Learned estimates of DFT results for materials that may not exist:

InBSb₂ (Immm)
functional: ML-r2SCAN+rVV10
predicted energy band gap: 0.00 eV

amorphous (SiO₂)₀.₇₁(SnO₂)₀.₂₉
functional: ML-r2SCAN+rVV10
remark: a learned potential made the glass
per-atom formation energy: -2.55 eV atom⁻¹

Na₂AlBTe₄ (I4̄)
functional: ML-r2SCAN
high-frequency dielectric constant: 5.89

film of Ni₃P (100) on monoclinic BiVO₄ (010)
functional: ML-r2SCAN+rVV10
remark: this method failed a lab check
work of interfacial separation: 1.24 J/m2